Machine-learning estimates, not calculations

ML-predicted HSE06 predicts that a single Li interstitial as a nearest neighbour of an extra F atom between lattice sites in wurtzite GaN has a complex binding energy with E_F at the conduction band's bottom of 0.91 eV.
ML-predicted HSE06 predicts that Re on Ga's site next to interstitial Cr in β-Ga2O3 has a binding energy of the +1 complex of 0.62 eV.
surrogate HSE06 predicts that the Cl_Si-Pt_Si pair in 4H-SiC (P63mc) has a complex binding energy with E_F at the valence band's top of 0.02 eV.
ML-HSE06 predicts that Sr at a Hf site next to interstitial Co in m-HfO2 has a charge-conserving binding energy for Sr_Hf(-2) + Co_i(-1) → Sr_Hf–Co_i(-3) of 0.08 eV.